# Machine-learning estimates for real and hypothetical materials

With ML-DFT (r2SCAN), we obtain for Mn2ZrGe2 [I4/mmm] (remark: without LO-TO splitting) a highest phonon wavenumber at q = 0 (without LO–TO splitting) of 294 1/cm.
With ML-DFT (r2SCAN), we obtain for Os2Ge3 [P-4c2] a predicted band gap of 0.80 eV.
Calculations on cubic ScSb(100) on top of cubic CaO(100) with ML-r²SCAN+rVV10 with HSE06 band edges (remark: this method failed a lab check) yield an electron barrier height of 2.29 eV.
With ML-r²SCAN+rVV10 with HSE06 band edges, we obtain for hexagonal ZnS(0001)A covered by loellingite FeAs2(001), lattice match 2 a band offset VBM(FeAs2) − VBM(ZnS) of 1.05 eV.